Compound & Space group & System & Functional & Remark & Result \\
\hline
amorphous As79Al11Mg10 oxide & - & - & ML-hybrid DFT (HSE06) & a learned potential made the glass & predicted E$_{g}$ (with band tails) 4.5 eV \\
PdMo & Pmma, #51 & $\mathrm{V_{Mo}}^{0}$, Mo-rich growth conditions & ML-DFT (r2SCAN) & - & defect formation energy 2.0 eV \\
Sr5Si3Ge3Ir2Pd2O25 & P-1 & (01-1) surface, from the bulk band edges & ML-DFT (r2SCAN) & - & ionization energy 5.5 eV \\
In$_{0.5}$Al$_{0.125}$Ga$_{0.375}$As/GaAs heterostructure, coherently strained to (001)-oriented InP & - & - & ML-HSE06 + SOC & this method failed a lab check & valence band discontinuity ΔE$_{v}$ (positive if higher in In$_{0.5}$Al$_{0.125}$Ga$_{0.375}$As) -0.2 eV \\
ThY$_{3}$N$_{4}$ & Cmmm, #65 & - & ML-DFT (r2SCAN) & - & modulus of rigidity (G) 118 GPa \\
Cd(0001) on ScPO$_{4}$(100) & - & - & ML-r2SCAN+rVV10 with HSE06 band edges & - & electron injection barrier 1.6 eV \\
Rb$_{2}$Bi$_{2}$Se$_{3}$O$_{9}$F$_{2}$ & Cm, #8 & $\mathrm{H_{O}}$ & ML-hybrid DFT (HSE06) & further charges may be stable & (+/0) thermodynamic transition level above the valence band edge 2.4 eV \\
Sn$_{3}$PoS$_{8}$ & R$\bar{3}$m, #166 & - & ML-r2SCAN+rVV10 & - & hole effective mass 1.1 m0 \\
CaTiO$_{3}$/BaTiO$_{3}$ heterostructure, coherently strained to (001)-oriented SrTiO$_{3}$ & - & - & an ML model of a dielectric-dependent hybrid + SOC & this method failed a lab check & valence band discontinuity ΔE$_{v}$ (positive if higher in CaTiO$_{3}$) -0.3 eV \\
ZrTe$_{2}$/ML WS$_{2}$ junction & - & - & ML-r2SCAN+rVV10 & - & unrelaxed work of adhesion 0.3 J/m^2 \\
MgSiP$_{2}$ & I$\bar{4}$2d, #122 & - & ML-HSEsol & without LO-TO splitting & highest phonon wavenumber at q = 0 (without LO–TO splitting) 493 cm⁻¹ \\
InAsP (P content 56.25%)/InAsP (P content 81.25%) heterostructure, coherently strained to (001)-oriented AlAs$_{0.25}$Sb$_{0.75}$ & - & - & ML-HSE06 + SOC & this method failed a lab check & conduction band discontinuity ΔE$_{c}$ (positive if higher in InAs$_{0.1875}$P$_{0.8125}$) 0.1 eV \\